Estimates, from a fitted model

compound | ML-estimated band gap [eV]
BiKPbSe3: 0.72
NP$_{1.98}$Ta$_{0.02}$: 1.3
In1.8Ag0.2Se2.65: 1.3
Pt$_{0.4}$C$_{1.6}$HF: 3.1
FeC$_2$N$_2$: 4.0
Pr$_2$S$_4$O$_{11}$: 5.0
Ca$_2$Fe$_{0.96}$Co$_{0.04}$IS$_3$: 1.5
Pt$_{0.6}$S$_{0.4}$O$_2$: 2.5
F$_{0.08}$H$_{1.92}$: 13.1
Sn$_{0.997}$Se$_{0.25}$S$_{0.75}$: 1.0
Ge$_{0.4}$Sn$_{0.6}$S: 1.3
CdGa$_8$Se$_{13}$: 2.4
LuAsH$_4$Se$_6$: 1.8
Cs$_2$SnAu$_2$Se$_4$: 2.2
Mg$_3$As$_2$O$_8$: 5.6
Cs$_2$Si$_{0.01}$Ge$_{0.99}$S$_4$: 3.0